Estimates for ideal, clean interfaces

K(110) on NbSi2(0001) (C40 structure) by estimated r2SCAN+rVV10 (remark: this method has passed no lab check, and failed one on pairs that react) => work of separation 0.93 J/m²
Na (110) covered by HoHg (100) by estimated r2SCAN+rVV10 => work of separation 1.08 J/m²